Machine-learning estimates, not calculations

Compound	Method	Remark	Ideal work of separation [J m-2]
ZrH₂ (101)/Mo₂N (001)	estimated r2SCAN+rVV10	-	3
MgSiN₂ (100) (β-NaFeO2 structure) covered by Au (001)	estimated r2SCAN+rVV10	this method failed its lab check	1.5
TiGa₃ (101)/Pr₂O₂S (0001)	estimated r2SCAN+rVV10	this method failed a lab check: work of separation	1.3
PtSe₂ (0001)/tetragonal PbTiO₃ (100)	estimated r2SCAN+rVV10	this method failed a lab check: work of separation	0.4
P42/mnm FeF2(110) on F-43m InSb(110)	estimated r2SCAN+rVV10	-	0.9
Ra (110)/Ag (100)	estimated r2SCAN+rVV10	-	1.4
Pm-3n V3Ge(110) on F-43m ScAuSn(110)	estimated r2SCAN+rVV10	this method failed a lab check: work of separation	3.3
TiB (101)/Ba₂PCl (011̄2)	estimated r2SCAN+rVV10	this method failed a lab check: work of separation	1.9
GaAs (111)B/BaTe₃ (100)	estimated r2SCAN+rVV10	-	0.7
C (001) (diamond structure) covered by Ca (001)	estimated r2SCAN+rVV10	this method failed its lab check	2.5
Si-terminated RuSi (111) (caesium chloride structure) covered by Pt₃Sn (111)	estimated r2SCAN+rVV10	this method has passed no lab check, and failed one on pairs that react	3.3
Ti₅Se₄ (110)/Cu₃Al (100)	estimated r2SCAN+rVV10	-	1.4
Pbam Ti9Se2(010) on Fd-3m YIr2(110)	estimated r2SCAN+rVV10	-	3.6
NiB (111)/NbAs (101)	estimated r2SCAN+rVV10	-	2.8
HfSi (110)/LuIr₂ (100)	estimated r2SCAN+rVV10	-	4
NiF₂ (100)/FeSi (110)	estimated r2SCAN+rVV10	-	0.8
Hf₃Al₃C₅ (0001)/RuTe₂ (111)	estimated r2SCAN+rVV10	this method failed a lab check: work of separation	2
RbBr (100)/Gd₂Ti₂O₇ (100)	estimated r2SCAN+rVV10	-	0.7
VTc (110)/CdSnAs₂ (110)	estimated r2SCAN+rVV10	this method failed a lab check: work of separation	2.7
YSi (001)/Cu₃Al (021)	estimated r2SCAN+rVV10	-	2.2
V₃Sb (100)/Mo₂N (001)	estimated r2SCAN+rVV10	-	3.7
Hf₂Ge (112)/LaGaO₃ (110)	estimated r2SCAN+rVV10	this method failed a lab check: work of separation	2.6
PdSi (111) (MnP structure) covered by CoAl (110)	estimated r2SCAN+rVV10	this method has passed no lab check, and failed one on pairs that react	3.4
Ta₂O₅ (110) (B-type pentoxide structure) covered by La (111)	estimated r2SCAN+rVV10	this method failed a lab check: a work of adhesion's change between two substrates	2.4